Estimated by a model fitted to DFT

Compound; Case; Method; Remark; Result
4H-SiC; S_C-Te_Si complex; ML-HSE06; shallow levels aren't counted; thermodynamic +1/0 level above the valence band 2.67 eV
silicon; nearest-neighbor pair of a Cr atom at an interstitial site and Te replacing a Si atom; ML-predicted HSE06; -; binding energy (attraction positive) for Te_Si(0) + Cr_i(0) → Te_Si–Cr_i(0) 0.75 eV